crystal  symmetry  system  method  remark  result
junction between AlAsP (P content 93.75%) and In₀.₃₁₂₅Al₀.₆₈₇₅P₀.₈₇₅Sb₀.₁₂₅, strained to GaAs (001)  -  -  ML-HSE06 + SOC  this method failed a lab check  electron barrier from the first layer into the second 0.35 eV
Ga₃Ru₄Au₄  Immm  -  ML-r2SCAN  -  energy of formation -0.04 eV/atom
rhombohedral LaCuO₂(011̄2)/monoclinic LaTaO₄(001) stack, lattice match 2  -  -  ML-r2SCAN+rVV10  this method failed a lab check  work of separation 1.20 J/m²
melt-quenched amorphous hafnium strontium aluminum zirconium oxide (Hf₀.₆₅Sr₀.₁₆Al₀.₁₃Zr₀.₀₆O₁.₇₇₅)  -  -  ML-r2SCAN  a learned potential made the glass  static dielectric constant 16.6
PtBi₂/c-BN(110) stack  -  -  ML-r2SCAN with HSE06 band edges  this method failed a lab check  electron barrier 2.23 eV
tungsten (W)  Im3̄m  isolated Zr solute atom  ML-r2SCAN  -  heat of solution from its element 0.12 eV
Ca₂TaN₃  Cmc2₁  -  ML-r2SCAN  -  electronic permittivity 4.97
Ba2Al2Te5  P1  -  ML-r2SCAN  -  energy of formation -1.25 eV/atom
face-centered cubic Al(100)/β-ThCl₄(100) stack  -  -  ML-r2SCAN+rVV10  this method failed a lab check  work of separation 0.18 J/m²
monolayer Sb2Te3 on Cr(110)  -  -  ML-r2SCAN+rVV10  -  unrelaxed work of separation 3.34 J/m²
LaScTi₂O₆  Pmc2₁  -  ML-r2SCAN+U and HSE06  -  electronic permittivity 5.03
Mg3BeTe4  I-42m  (102) surface, from the bulk band edges  ML-r2SCAN+rVV10  -  ionization energy 5.95 eV
Pb(111) deposited on corundum-type In₂O₃(112̄0)  -  -  ML-r2SCAN+rVV10  this method failed a lab check  work of separation 0.82 J/m²
As₂ThSe₂  P1  -  ML-r2SCAN  -  estimated band gap 0.71 eV
orthorhombic AlInN₂(100) [wurtzite (11-20)]/cubic MgF₂(111) stack  -  -  ML-r2SCAN+rVV10  this method failed a lab check  work of separation 1.22 J/m²
orthorhombic Ag₃AsS₄(010)/tetragonal Ba₂ZnN₂(110) heterojunction  -  -  ML-r2SCAN+rVV10 with HSE06 band edges  -  valence offset (film less substrate) -0.64 eV
CsGdW₂O₈  P1̄  -  ML-r2SCAN and HSE06  -  electronic permittivity 3.51
Nb₃Pd₅Te₂  C2/m  -  ML-r2SCAN  -  energy of formation -0.36 eV/atom
Ba₂Pt₆SiP  R3̄m  neutral missing Ba atom, Ba-rich  ML-r2SCAN  -  defect formation energy 3.70 eV
SrAlTaSe₅  C2/c  W replacing Ta  ML-r2SCAN with HSE06 band edges  further charges may be stable  transition level above valence band (0/-1) 1.10 eV
AgZnAlSe₃  Cm  -  ML-r2SCAN+rVV10, without spin-orbit coupling, over all directions  -  mean electron mass 0.166 m_e
Rb₅LiSb₂  P6₃/mmc  -  ML-r2SCAN+rVV10  -  hole mass 3.4 m_e
C₁₂H₁₃N₃O (100) surface  P1̄  -  ML-r2SCAN  -  ionization energy 5.17 eV
strontium zirconate (SrZrO₃)  Pm3̄m  (100) surface, from the bulk band edges  ML-HSE06  -  ionization energy 5.48 eV